Neural-network predictions for materials that may not exist (not first-principles results).

Q: What does ML-HSE06 give for HgZn7In8As8S8 (space group P1, no. 1)?
A: The predicted band gap is 1.09 eV.

Task: estimate the ML model of a learned potential result for amorphous La50Si45Ti5 oxide.
Answer: density ρ 4.61 g/cm^3

Task: estimate the ML-r2SCAN result for the (100) face of PtMnAl (space group Pnma, no. 62).
Answer: workfunction 3.81 eV

Q: What does ML-r2SCAN+U give for Sn4PbMnO6 (space group C2, no. 5)?
A: The electron effective mass m* is 0.54 m0.

Q: What does ML-r2SCAN give for HoAuS2 (space group Pnma)?
A: The low-frequency dielectric constant is 14.0.

Task: estimate the ML-r2SCAN result for Sr3CaRhO6 (space group R-3c, no. 167) (remark: without LO-TO splitting).
Answer: highest optical phonon frequency at Γ 590 cm⁻¹

Q: What does ML-r2SCAN give for Si0.57Al0.27Sc0.08Ta0.08O1.702N0.109 glass (remark: a learned potential made the glass)?
A: The per-atom formation energy is -2.88 eV/atom.

Q: What does ML-r2SCAN give for Sn at infinite dilution in lanthanum (space group P63/mmc, no. 194)?
A: The heat of solution with respect to the pure elemental solute is -1.78 eV.

Task: estimate the ML-r2SCAN result for Na3Ca4Mn7O17 (space group P4222).
Answer: E_f -2.39 eV/atom

Task: estimate the ML-r2SCAN result for K3PaSi2O8 (space group Pc).
Answer: low-frequency dielectric constant 10.1

Q: What does ML-r2SCAN+rVV10 give for the (211) face of tin ditelluride (space group I4/mcm, no. 140)?
A: The surface energy γ is 0.29 J/m^2.

Task: estimate the ML-r2SCAN result for C7H3KN2O6 (space group C2/c) (at 300 K).
Answer: lattice contribution to thermal conductivity in the isotopically pure limit 1.05 W/mK

Q: What does an ML model of the study of adsorption in HSE06+D4 (starting from r2SCAN's structures) give for the (102) surface of SrBaCu4 (space group Pmmm)?
A: The adsorption energy E_ads of HCOO calculated using HSE06 with the D4 dispersion correction is -3.12 eV.

Task: estimate the ML-HSE06 result for a Nb-on-Si substitution in CdZnSi2P4 (space group I-4, no. 82) (remark: further charges may be stable).
Answer: E(0/-) - E_VBM 1.65 eV

Task: estimate the ML-r2SCAN with HSE06's shift result for Ca14As5S74Sb7 glass (remark: a learned potential made the glass; this method failed a lab check).
Answer: predicted optical gap E_opt from Tauc extrapolation 2.17 eV

Task: estimate the ML-r2SCAN with HSE06 band edges result for a Zn-on-Sn antisite defect in ZnSnS3 (space group R3c, no. 161) (under the most favorable growth conditions for the defect) (remark: further charges may be stable).
Answer: defect formation enthalpy with the Fermi energy at midgap 1.89 eV

Q: What does ML-r2SCAN+rVV10 with HSE06 band edges give for the single-layer MoTe2/Ti(11-20) interface (remark: this method failed a lab check)?
A: The n-type Schottky barrier is 0.82 eV.

Task: estimate the ML-r2SCAN result for Ac4FeCo3P4N4 (space group I4/mmm).
Answer: plasma frequency 2.34 eV

Task: estimate the ML-HSE06 + spin-orbit coupling result for In0.4375Al0.5Ga0.0625P/Al0.375Ga0.625As on GaAs(001) (remark: this method failed a lab check).
Answer: valence band offset ΔEv (positive if lower in Al0.375Ga0.625As) -0.57 eV

Q: What does ML-r2SCAN give for Mg2BiN (space group R-3m, no. 166)?
A: The shear modulus μ is 36.0 GPa.

Task: estimate the ML-HSE06 result for Cu2GeS3 (space group Cc).
Answer: predicted band gap 1.22 eV

Q: What does ML-r2SCAN with HSE06 band edges give for CuGa2 on top of SiGe(001) (remark: this method failed a lab check)?
A: The n-type Schottky barrier is 0.79 eV.

Task: estimate the ML-r2SCAN+rVV10 result for cubic YSe(100) deposited on tetragonal WO3(001) (remark: this method failed a lab check).
Answer: work of separation 2.21 J/m^2

Task: estimate the ML-r2SCAN result for the (001) surface of RbScHfSe4 (space group P21/m).
Answer: ionization potential (IP) 2.58 eV

Task: estimate the ML-r2SCAN result for Ba2MnRuO6 (space group R-3m, no. 166) (for T = 300 K).
Answer: lattice contribution to thermal conductivity in the isotopically pure limit 3.4 W/mK

Q: What does ML-r2SCAN give for Ag2AuF6 (space group C2/c, no. 15)?
A: The E_f is -1.22 eV/atom.

Q: What does ML-r2SCAN+rVV10 give for Ca6TeO6(BO3)2 (space group Cmcm, no. 63)?
A: The E_f is -2.92 eV/atom.

Q: What does ML-r2SCAN give for the (0001) face of cadmium phosphite (space group R-3, no. 148)?
A: The surface energy γ is 0.29 J/m^2.

Q: What does ML-DD-RSH-CAM give for a N-on-O substitution in C18H15IO2S (space group P21, no. 4) (remark: further charges may be stable)?
A: The E(+/0) - E_VBM is 0.54 eV.

Task: estimate the ML-r2SCAN result for LaZrSe3 (space group Pnma, no. 62).
Answer: plasma frequency 2.04 eV

Task: estimate the ML-r2SCAN+rVV10 result for K2CeCu2Sb2Te3S4 (space group P-1) (at 300 K).
Answer: lattice contribution to thermal conductivity in the isotopically pure limit 0.75 W/mK

Task: estimate the ML-r2SCAN result for CaZn9Re2WN6O6 (space group P21/m, no. 11).
Answer: bulk resistivity at room temperature 59 μΩ cm